Compound & Symmetry & Case & Method & Remark & Result \\
\hline
melt-quenched amorphous Si0.49Y0.28La0.23O0.872N0.582 & - & - & ML-r²SCAN & a learned potential made the glass & formation energy -2.6 eV/atom \\
Mo5Co & Cmmm & - & ML-r²SCAN & - & formation energy 0.1 eV per atom \\
RuAlO4 & P21/c & - & ML-r²SCAN & without LO-TO splitting & highest zone-center phonon frequency 794 cm⁻¹ \\
Y4GaGe4Pd4Pt6 & P-6m2 & - & ML-r²SCAN & - & predicted band gap 0.0 eV \\
Si (100) contacted by VZn3 & - & - & ML-r2SCAN with HSE06 band edges & this method failed a lab check & electron barrier 0.5 eV \\
SrCaTe2 & P63/mmc & - & ML-HSE06 & - & predicted band gap 2.3 eV \\
ScS (100) contact on hexagonal MoTe2 (0001) & - & - & ML-r2SCAN+rVV10 with HSE06 band edges & this method failed a lab check & electron barrier 0.2 eV \\
LaCu2 on ZnO(000-1) & - & - & ML-r2SCAN with HSE06 band edges & this method failed a lab check & electron barrier -0.1 eV \\
melt-quenched amorphous 83.7SiO2–12.2B2O3–4.1Nb2O5 (mol%) & - & - & ML-r2SCAN+rVV10 & a learned potential made the glass & Young's modulus 52 GPa \\
Pb3Mn2TiCl6O24 & P21 & - & ML-HSE06 & - & predicted band gap 2.8 eV \\
Ni5Ti3 & Pbam & neutral missing Ni atom, Ni-rich limit & ML-r²SCAN & - & formation energy 1.6 eV \\
Al2Ba5S8 & Cmce & - & ML-r2SCAN+rVV10 & - & hole mass 2.3 m_e \\